Surrogate-model predictions

| Formula | Method | Remark | Work of separation [J/m²] |
|---|---|---|---|
| BaAgSb(0001) (P6<sub>3</sub>/mmc) covered by AuSn(10-11) (P6<sub>3</sub>/mmc) | ML-r2SCAN+rVV10 | this method failed a lab check: work of separation | 1.09 |
| ScAuSn(100) (F-43m) covered by Na<sub>3</sub>OCl(110) (Pm-3m) | ML-r2SCAN+rVV10 | - | 0.82 |